A machine-learned model estimated all of the following values to approximate the stated functional; they are not calculations or measurements. Some random noise has been added.

Note that the ML-estimated DFT-HSE06 E_b for neutral pair from neutral constituents (positive = bound) for Nb_i–Na_i in 2H-WSe2 is about 0.45 eV.
The complex binding energy (positive means attraction) for neutral defects obtained with ML-estimated DFT-HSE06 for the complex formed by substitutional C on the As site and substitutional S on the As site in zinc blende BAs is about 1.8 eV.
The predicted pairing energy (> 0 is attractive) for neutral defects for Pd on C's site next to Sr on C's site in C (Fd-3m), using ML-estimated DFT-HSE06, is 1.8 eV.
The ML-estimated DFT-HSE06 value of the E$_{b}$ for neutral defects (positive if bound) for the (V$_{O}$–Ga$_{La}$) defect complex in hexagonal La$_{2}$O$_{3}$ (#164) is 0.3 eV.
The value we adopt for the ML-estimated DFT-HSE06 E_bind (neutral defects, > 0 is attractive) of a nickel interstitial next to a chromium interstitial (Niᵢ–Crᵢ) in wurtzite BeO (No. 186) is 2.28 eV.
[ML-estimated DFT-HSE06] The binding energy (energy released on pairing) for neutral defects for the complex formed by a La-site vacancy and interstitial B in rhombohedral lanthanum aluminate (R-3c) is 7.4 eV.
The ML-estimated DFT-HSE06 prediction for the binding energy of the complex for neutral pair from neutral constituents (energy released on pairing) of an As–Cd defect pair (As_Zn–Cd_Zn) in zincblende ZnSe is 0.8 eV.
For the Ru<sub>i</sub>–Re<sub>Zn</sub> complex in zincblende ZnS (F-43m, cubic), the complex binding energy (> 0 is attractive) for neutral pair from neutral constituents expected from ML-estimated DFT-HSE06 is 2.1 eV.
Entry for the Cᵢ–Wᵢ pair in Cu₂O (Pn3̄m, #224): ML-estimated DFT-HSE06 E_bind for neutral pair from neutral constituents (energy released on pairing) = 3.10 eV.
